Machine-learning estimates, not calculations

compound, symmetry, system, functional, remark, result
monoclinic HfO2, -, Be substituting for Hf as a nearest neighbour of F at an interstitial site, ML-HSE06, shallow levels aren't counted, charge transition level (-1/-3) below the conduction band minimum 3.34 eV
rhombohedral LaAlO3, -, nearest-neighbour configuration of Ca substituting for La and one Mo atom in place of a host Al atom, ML-predicted HSE06, shallow levels aren't counted, +2/+1 level below the conduction band minimum 2.85 eV
β-Ga2O3, C2/m, sulfur replacing an oxygen atom paired with selenium on the oxygen site, ML-estimated HSE06, shallow levels aren't counted, +4/+2 transition level relative to the CBM (downward) 3.22 eV
bixbyite Y2O3, -, defect pair of a vanadium interstitial and Ga substituting for Y, surrogate HSE, shallow levels aren't counted, (2+/+) defect level below the bottom of the conduction band 2.37 eV
tetragonal SrTiO3, -, Ti occupying one Sr site with substitutional Zr on the Sr site as its nearest neighbour, ML-predicted HSE06, shallow levels aren't counted, +1/0 thermodynamic level below the CBM 0.02 eV
zinc-blende SiGe, F-43m, "one As atom in place of a host Si atom paired with the Sr-on-Si substitution at nearest-neighbour distance, an ordered alloy", ML-predicted HSE06, shallow levels aren't counted, distance of the 0/-1 level below the conduction band 0.6 eV
zinc-blende ZnS, -, indium at a zinc site next to tungsten in place of one zinc atom, ML-predicted HSE06, shallow levels aren't counted, transition level below conduction band (+1/0) 0.73 eV
BN, F-43m, Be on B's site next to Cd on B's site, ML-HSE06, shallow levels aren't counted, transition level below conduction band (+1/0) 5.69 eV
α-Al2O3, R-3c, interstitial H atom and Y at a site normally held by Al on neighbouring sites, ML-predicted HSE06, shallow levels aren't counted, E_C − ε(+1/-1) 2.69 eV
InGaZnO4, P2/m, "K_Zn-Zn_Ga pair, an ordered alloy", ML-HSE06, shallow levels aren't counted, distance of the +1/0 level below the conduction band 2.55 eV
rutile SnO2, -, P occupying one O site and substitutional Re on the Sn site on neighbouring sites, ML-predicted HSE06, shallow levels aren't counted, distance of the +6/+4 level below the conduction band 2.2 eV
α-quartz SiO2, -, As on Si's site next to Y on Si's site, ML-estimated HSE06, shallow levels aren't counted, 0/-2 transition level relative to the CBM (downward) 2.43 eV
zircon-type HfSiO4, -, La_Hf-Y_Hf complex, surrogate HSE06, shallow levels aren't counted, 0/-1 thermodynamic level below the CBM 6.61 eV
rutile GeO2, -, C in place of one Ge atom next to an O_i interstitial, estimated HSE06, shallow levels aren't counted, transition level below conduction band (+1/0) 2.57 eV
bixbyite In2O3, Ia-3, S at an O site paired with a W_In substitution, ML-estimated HSE06, shallow levels aren't counted, CBM-referenced depth of ε(+7/+5) 2.54 eV
zircon-type ZrSiO4, -, interstitial Cr atom paired with an interstitial K atom at nearest-neighbour distance, ML-HSE06, shallow levels aren't counted, transition level below conduction band (0/-1) 0.85 eV
rutile TiO2, -, Fe on Ti's site next to Sn on Ti's site, ML-estimated HSE06, shallow levels aren't counted, depth of the -1/-2 level below the CBM 0.24 eV
HfZrO4, Pc, "Li at an interstitial site with substitutional La on the Zr site as its nearest neighbour, an ordered alloy", ML-predicted HSE06, shallow levels aren't counted, transition level below conduction band (+1/0) 4.96 eV
monoclinic ZrO2, P21/c, S on O's site next to Se on O's site, ML-estimated HSE06, shallow levels aren't counted, E_C − ε(+2/0) 2.93 eV
2H-WSe2, P63/mmc, "complex of F substituting for Se and an extra, interstitial Cr atom", ML-HSE06, shallow levels aren't counted, +2/+1 level below the conduction band minimum 1.32 eV
zinc-blende ZnSe, -, Hf on Zn's site next to Ti on Zn's site, ML-HSE06, shallow levels aren't counted, distance of the +2/+1 level below the conduction band 0.43 eV
β-Si3N4, -, "nearest-neighbor pair of an extra, interstitial H atom and Na substituting for Si", ML-HSE06, shallow levels aren't counted, transition level below conduction band (-2/-4) 0.34 eV
orthorhombic Si2N2O, -, Ga_Si substitutional defect in the first coordination shell of N occupying one O site, ML-HSE06, shallow levels aren't counted, ε(+2/+1) measured down from the conduction band edge 6.06 eV